Machine-learning estimates, not calculations

Task: estimate the ML-estimated DFT-HSE06 result for the silver-vacancy pair (Ag_Ga–v_Ga) in β-Ga2O3.
Answer: binding energy (positive if they attract) (Ag_Ga(0) + v_Ga(+1) → Ag_Ga–v_Ga(+1)) 1.4 eV

Task: estimate the estimated DFT-HSE06 result for the zinc-chromium pair (Zn_Si–Cr_i) in zinc-blende SiGe (ordered arrangement of the alloy atoms).
Answer: binding energy (positive if they attract) (Zn_Si(-2) + Cr_i(+1) → Zn_Si–Cr_i(-1)) 1.02 eV